Estimates only: a machine-learned model predicted what each named method would give, and no value below is a calculation or measurement. Some random noise has been added.

For an overlayer of Pd(001) on corundum-type Al2O3(11-20) with 7.0 O atoms per square nanometre at the buried interface (remark: this method failed a lab check: a work of adhesion's change between two substrates), the estimated r2SCAN+rVV10 relaxed work of adhesion is 1.9 J/m2.
This section concerns zinc-blende ZnS containing the Bi-on-S substitution and a single C atom replacing S as nearest neighbours, whose neutral complex binding energy in estimated HSE06 is 1.3 eV.
Modelling H at an interstitial site at the TaV2 (relaxed from COD 1527465)/Si(110) interface (remark: an idealized interface) with estimated r2SCAN, one finds that the bulk-to-interface transfer energy (dopant energy at the best interface site minus that in the semiconductor) is -1.3 eV.
Method: estimated r2SCAN+rVV10; property: relaxed film-substrate work of separation; structure: a film of NiAl(110) on Mo5Si3(101) (W5Si3 structure) with O at an areal density of 12.5 nm^-2 at the interface (remark: this method has passed no lab check, and failed one on pairs that react); value: about 1.7 J/m².
Density functional theory with estimated HSE06 puts the defect binding energy (pair and separate parts all uncharged, positive means bound) for a defect pair in monolayer MoSe2 with the Cu adatom next to an added Hf atom on top of the layer at about 1.96 eV.
Density functional theory with estimated r2SCAN puts the best-site segregation energy (interface minus semiconductor interior) for one Ru atom in an interstitial position sitting between the Ga film and the Si(001) surface (remark: an idealized interface) at -1.5 eV.
For the Au(111)/NbC(110) (rock salt structure) junction incorporating 9.1e14 atoms/cm² of Cl (remark: not checked against measurements), we find the estimated r2SCAN film-substrate work of separation (including relaxation, with the impurity remaining on the surface where it is more stable) to be 0.4 J/m².
Estimated r2SCAN bulk-to-interface transfer energy (dopant energy at the best interface site minus that in the semiconductor) for the F interstitial in the interfacial region of HfSi/SiGe(110) (remark: an idealized interface): -1.35 eV.
For one Al atom in an interstitial position as a nearest neighbour of the N interstitial in silicon, the estimated HSE06 binding energy (cost of moving the two defects far apart, all species neutral) is 2.3 eV.
The entry for the V_W defect immediately neighbouring a single Cl interstitial in bulk 2H-WS2 (remark: all defects neutral) records the estimated HSE06 pair binding energy as 0.71 eV.
What does estimated HSE06 give for the association energy (energy released on pairing, with all species neutral) of Mg substituting for Te paired with an adsorbed Zn atom at nearest-neighbour distance in monolayer MoTe2? about 1.7 eV.
As for RuAl(110)/rock salt-type TiC(001) with 0.42 ML of H between film and substrate (remark: not checked against measurements), the relaxed film-substrate work of separation with estimated r2SCAN comes out at 1.68 J/m2.
For the S3SeV cluster in Ge, the estimated HSE06 total association energy (energy released when the vacancy and all dopants come together, all species neutral) is 8.4 eV.
